# Neural-network predictions for possibly hypothetical materials

[ML-DFT (r2SCAN)] CsRb4F5 (space group P-3m1): bulk modulus B = 27.8 GPa